Approximate values: calculated results with some random noise added.

For a system consisting of a WSTe/SnSe2 van der Waals heterostructure (remark: unreliable, as it has next to no gap; this method failed a lab check: barrier for holes), the approximate r²SCAN+rVV10 with HSE06 band edges band offset VBM(SnSe2) − VBM(WSTe) is -0.84 eV.
In the approximate r²SCAN+rVV10 description of R-3m SrCN2(01-12) on Fd-3m ZnAl2S4(110), the interfacial work of separation is about 1.0 J m-2.
Method: approximate r2SCAN; property: solute segregation energy at the strongest trapping site; structure: In in Cu at 650 K; value: about -1.2 eV.
For a system consisting of a defect pair of Sr replacing Hf and Al replacing Hf in monoclinic HfO2 (remark: the host may rearrange around Al_Hf–Sr_Hf(-1)), the approximate HSE06 metastable (-1/-2) defect level below the bottom of the conduction band is 4.1 eV.
The value we adopt for the approximate r2SCAN (-1/-2) defect level above the top of the valence band of a defect pair of an O vacancy and N replacing O in cubic Sc2O3 (Ia-3) (remark: at or just beyond a band edge in HSE06) is 4.12 eV.
Evaluating the band offset CBM(Bi2Se3) − CBM(SrHBr) for R-3m Bi2Se3(0001) on P4/nmm SrHBr(001) with approximate r²SCAN+rVV10 with HSE06 band edges gives about -3.48 eV.
For the interface between AlAs and the GaAs(001) substrate, the band offset VBM(AlAs) − VBM(GaAs) at the approximate HSE06 level of theory is -0.38 eV.
When cadmium substituted for aluminum or gallium at the interface between AlAs and the GaAs(001) substrate (2D concentration of 1.56×10¹⁴ atoms per cm²) is treated with approximate HSE06, the energy to transfer the dopant from the GaAs interior to the interface is about 0.1 eV.
For Mg3BN3(10-10) on top of Ag2O3(110), the band offset CBM(Mg3BN3) − CBM(Ag2O3) expected from approximate r²SCAN+rVV10 with HSE06 band edges is 2.12 eV.
Result for a (10-13) grain boundary in ruthenium doped interstitially with oxygen at position 1, approximate r²SCAN (Ansatz, on a learned potential's structure, mesh ang: 32) level, E_seg per defect: -1.03 eV.
The approximate r²SCAN+rVV10 with HSE06 band edges number for the band offset CBM(Bi2Al4O9) − CBM(BAsO4) of Pbam Bi2Al4O9(100) on I-4 BAsO4(100) is about 2.7 eV.
We report the approximate HSE06 pair binding energy for neutral pair from neutral constituents (positive means attraction) for B on Si's site next to interstitial C in diamond cubic Si (Fd-3m) as about 2.6 eV.
Our approximate HSE06 (Ansatz, unrelaxed) estimate of the bulk-to-site segregation energy for substitutional P on Si site 1 of plane 3, with 4 Si nearest neighbors, in sample 2 of an amorphous Ti0.33Si0.67 contact to Si is -0.32 eV.
The table lists the approximate r2SCAN transfer energy from bulk Si to bulk Si0.5Ge0.5 for Ga replacing Ge or Si at the interface between Si0.5Ge0.5 and the Si(111) substrate (2D concentration of 1.95×10¹⁴ atoms per cm²) (remark: the alloy is an ordered stand-in) as about -0.3 eV.
For a system consisting of Ta3W on amorphous HfO2 (remark: a learned potential made the glass), the approximate r2SCAN work per unit area to separate the interface without relaxation is about 3.54 J m-2.
The approximate r²SCAN+rVV10 result for the interfacial work of separation of Ti3SiC2(0001) covered by Nb2B3(010) is about 3.8 J m-2.
For the metastable (+6/+5) defect level above the top of the valence band for a defect pair of Nb replacing Zr and C replacing O in monoclinic ZrO2 (remark: the host may rearrange around C_O–Nb_Zr(+5); C_O–Nb_Zr(+5) may not be converged), the approximate HSE06 value is 2.13 eV.
[approximate r²SCAN with HSE06 band edges] The Schottky barrier height for electrons for InAlAs2(110) with a LaPd3 overlayer (remark: this method failed its lab check) is about 0.39 eV.
